{"compound": "P63/mmc PdTe(10-10) on I4/mcm Ba3TiS5(001)", "method": "ML-r²SCAN+rVV10", "interface dipole [eV]": 1.19}
{"compound": "NaCrF4", "space_group": "P-62m", "method": "ML-r²SCAN+U", "electron mass (in the ab plane) [m_e]": 6.5}
{"compound": "Cu5Y3B2", "space_group": "P4/mbm, tetragonal", "method": "ML-r2SCAN", "lowest plasmon [eV]": 14.0}
{"compound": "rock-salt MgO(100)/orthorhombic AlInN2(010) [wurtzite (10-10)] stack", "method": "ML-r²SCAN+rVV10", "interface dipole [eV]": -1.23}
{"compound": "calcium diiodide", "space_group": "P2_12_12, orthorhombic", "method": "ML-r²SCAN+rVV10", "distance to the next conduction band [eV]": 0.03}
{"compound": "Sr2Li3Nb4Ge7", "space_group": "Amm2", "method": "ML-r2SCAN", "reflectance (650 nm) [%]": 47.2}
{"compound": "Ca12Pd6Zn", "space_group": "Im-3", "method": "ML-r2SCAN", "reflectance (633 nm) [%]": 63.0}
{"compound": "AgLaBaSe3", "space_group": "Cmcm, orthorhombic", "method": "ML-DD-r²SCANH with spin-orbit coupling", "excess of the least direct gap over the band gap by DD-r2SCANH [eV]": 0.242}
{"compound": "Au2Tl2As2Se6", "space_group": "C2/m, monoclinic", "method": "ML-r²SCAN+rVV10", "predicted gap slope with log volume [eV]": 2.95}
{"compound": "MoO5As", "space_group": "Cc, monoclinic", "method": "ML-r²SCAN+U", "predicted least direct gap [eV]": 1.84}
{"compound": "V(110) on Ta2C(01−12) (anti-CdI2 structure)", "method": "ML-r²SCAN+rVV10", "spacing [Å]": 1.73}
{"compound": "C13H13NO5", "space_group": "Pc, monoclinic", "method": "ML-r2SCAN", "r2SCAN gap without the coupling [eV]": 2.86}
{"compound": "Au11PtSr", "space_group": "C2/m, monoclinic", "method": "ML-r2SCAN", "lowest plasmon [eV]": 14.8}
{"compound": "CaRh2Te6", "space_group": "P-31m, trigonal", "method": "ML-r²SCAN+rVV10", "elastic constant (C13) [GPa]": 29}
{"compound": "YMg14Nb", "space_group": "Amm2", "method": "ML-r2SCAN", "volume [Å³/atom]": 22.9}
{"compound": "double perovskite strontium yttrium tantalate", "method": "ML-r2SCAN", "vibrational free energy (1000 K) [meV/atom]": -269}